Surrogate-model predictions

Task: estimate the ML-predicted r2SCAN+rVV10 result for P42/mnm IrO2(100) with a P-6m2 WC(11-20) overlayer.
Answer: ideal work of separation 3.9 J/m^2

Task: estimate the ML-predicted r2SCAN+rVV10 result for Pbcn CaNb2O6(010) with a Pm-3m NdCd(110) overlayer (remark: this method failed a lab check: work of separation).
Answer: ideal work of separation 1.6 J/m^2

Task: estimate the ML-predicted r2SCAN+rVV10 result for C2/m NbAs2(20-1) on I4/m Nb4N5(100).
Answer: ideal work of separation 1.8 J/m^2

Q: What does ML-predicted r2SCAN+rVV10 give for R-3m RbSmS2(10-14) with an I4/mcm Ta2Ni(110) overlayer (remark: this method failed a lab check: work of separation)?
A: The ideal work of separation is 2.1 J/m^2.

Task: estimate the ML-predicted r2SCAN+rVV10 result for I4/mcm Ta2B(101) on Pnma CaH2(011) (remark: this method failed a lab check: work of separation).
Answer: ideal work of separation 2.2 J/m^2

Q: What does ML-predicted r2SCAN+rVV10 give for C2/m As2Te3(100) with a Pmn21 Cu2ZnSiS4(110) overlayer?
A: The ideal work of separation is 0.3 J/m^2.

Task: estimate the ML-predicted r2SCAN+rVV10 result for Pm-3n V3Ge(111) with a P63/mmc CuS(0001) overlayer.
Answer: ideal work of separation 4.3 J/m^2

Q: What does ML-predicted r2SCAN+rVV10 give for C2221 Y3TaO7(110) with a P63mc ZnS(10-10) overlayer?
A: The ideal work of separation is 0.9 J/m^2.

Task: estimate the ML-predicted r2SCAN+rVV10 result for Pnma YAlO3(100) with a Fm-3m NiSi2(110) overlayer (remark: this method failed a lab check: work of separation).
Answer: ideal work of separation 1.4 J/m^2

Task: estimate the ML-predicted r2SCAN+rVV10 result for P21/m ZrSe3(001) on I-42d CuGaS2(103).
Answer: ideal work of separation 0.3 J/m^2

Task: estimate the ML-predicted r2SCAN+rVV10 result for R3c LiNbO3(11-20) with a Fm-3m HgF2(100) overlayer.
Answer: ideal work of separation 1.9 J/m^2

Task: estimate the ML-predicted r2SCAN+rVV10 result for P63mc PbI2(0001) [4H polytype] with a Fd-3m YIr2(111) overlayer (remark: this method failed a lab check: work of separation).
Answer: ideal work of separation 1.2 J/m^2